Approximate values from a learned model for real and hypothetical materials (not calculations)

With an ML model of an optimally tuned hybrid with spin-orbit coupling, we obtain for cubic InAgSe (space group P2₁3, cubic) a predicted band gap of 0.43 eV.
With ML-hybrid DFT (HSE06), we obtain for orthorhombic Mn₃BSe₂ (space group Fddd, orthorhombic) a predicted band gap of 0.84 eV.
Calculations on Be27TeS26 (space group F-43m) with ML-hybrid DFT (HSE06) yield a predicted band gap of 3.67 eV.
Calculations on orthorhombic CuZn₂Se₃ (space group Cmc2₁, orthorhombic) with ML-hybrid DFT (HSE06) yield a predicted band gap of 0.00 eV.